Estimated by a model fitted to DFT

YPt2(111) [Fd-3m]/SrHg(100) [Pm-3m] interface | estimated r2SCAN+rVV10 | work of separation 2.4 J/m²
ScGe(111) [Cmcm]/HfMo2(100) [Fd-3m] interface | estimated r2SCAN+rVV10 | work of separation 3.5 J/m²
Mo(110) [Im-3m]/Zr3Te(110) [I-4] interface | estimated r2SCAN+rVV10 | work of separation 4.2 J/m²
LaAlO3(110) [Pm-3m]/BaSb2O6(10-12) [P-31m] interface | estimated r2SCAN+rVV10 | work of separation 1.6 J/m²
Pnma Cr3C2(001) on Pn-3m Cu2O(110) | estimated r2SCAN+rVV10 (remark: this method failed a lab check: work of separation) | work of separation 2.7 J/m²
PrB6(111) [Pm-3m]/Cu2SnTe3(121) [Imm2] interface | estimated r2SCAN+rVV10 | work of separation 0.7 J/m²
Mo(110)/PdSi(011) interface | estimated r2SCAN+rVV10 (remark: this method has passed no lab check, and failed one on pairs that react) | work of separation 3.8 J/m²
P6/mmm YSi2(10-10) on R-3m Ba2NF(0001) | estimated r2SCAN+rVV10 (remark: this method failed a lab check: work of separation) | work of separation 1 J/m²
C(111) [Fd-3m]/Ba3W2O9(11-20) [R-3c] interface | estimated r2SCAN+rVV10 | work of separation 0.5 J/m²
SrMnO3(100) [Pm-3m]/MgSc2S4(100) [Fd-3m] interface | estimated r2SCAN+rVV10 | work of separation 1.8 J/m²
TbHg(111) [Pm-3m]/Nb5N6(0001) [P63/mcm] interface | estimated r2SCAN+rVV10 | work of separation 3.4 J/m²
Pm-3m TiRe(110) on P42/mnm IrO2(110) | estimated r2SCAN+rVV10 | work of separation 4.9 J/m²
P3121 IrGe4(0001) on P6/mmm YCo5(10-10) | estimated r2SCAN+rVV10 | work of separation 3.6 J/m²
Fd-3m LiZn(111) on Pm-3m PdCu3(110) | estimated r2SCAN+rVV10 | work of separation 2.9 J/m²
Rh(001)/Ti-terminated Ti2SnC(0001) interface | estimated r2SCAN+rVV10 (remark: this method has passed no lab check, and failed one on pairs that react) | work of separation 6.3 J/m²
TiAlN2(001) [P4/mmm] [rock salt (100)]/SnO(001) [P4/nmm] interface | estimated r2SCAN+rVV10 (remark: this method failed a lab check: work of separation) | work of separation 0.8 J/m²